Surrogate-model predictions

- monoclinic HfO2 (P21/c), complex of one Y atom in place of a host Hf atom and interstitial Li at nearest-neighbour separation: surrogate HSE06 binding energy (positive if they attract) (Y_Hf(-1) + Li_i(-1) → Y_Hf–Li_i(-2)) -0.02 eV